Machine-learning estimates, not calculations

Formula; Space group; System; Theory; Remark; Result
4H-SiC; -; W–S complex (W_Si–S_C); ML-estimated HSE; -; binding energy Eb (positive if bound) for (S_C–W_Si)²⁺ formed from S_C²⁺ + W_Si⁰ 0.83 eV
wurtzite GaN; P63mc, #186; Ga–Ga complex (Ga_i–Ga_i); estimated HSE; shallow levels aren't counted; (5+/4+) defect level above the top of the valence band 0.84 eV
polar orthorhombic HfO2; Pca21, #29; diffusion of interstitial Cr, q = +1; ML-estimated r²SCAN; -; migration barrier 2.63 eV
rutile (TiO2); -; N–Ta complex (N_i–Ta_Ti); surrogate HSE; shallow levels aren't counted; (+/0) defect level above the top of the valence band 1.95 eV
rhombohedral LaAlO3; -; vacancy–Ti complex (V_La–Ti_La); ML-predicted HSE; shallow levels aren't counted; (2−/3−) defect level above the top of the valence band 3.69 eV
HfZrO4; Pc, #7; vacancy–P complex (V_O–P_O), alloy with ordered site occupancy; surrogate HSE; -; binding energy Eb (positive if bound) for (P_O–V_O)⁺ formed from P_O⁻ + V_O²⁺ 1.4 eV
HfSiO4; I41/amd, #141; Cl–Ge complex (Cl_i–Ge_Si); ML-HSE; -; binding energy Eb (positive if bound) for neutral pair from neutral constituents 0.24 eV
corundum (Al2O3); -; Co–P complex (Co_i–P_Al); estimated HSE; -; binding energy Eb (positive if bound) for (P_Al–Co_i)⁵⁺ formed from P_Al²⁺ + Co_i³⁺ -1.99 eV